Predictions of a model fitted to DFT

ML-HSE06 run on rhombohedral GeMgO2 in R-3m, point defect Ge_i (remark: further charges may be stable) finished: (+1/0) CTL above the VBM = 1.3 eV
ML-r²SCAN run on CdSe (0001)/YSe interface finished: interface energy E_int = -1.0 J/m²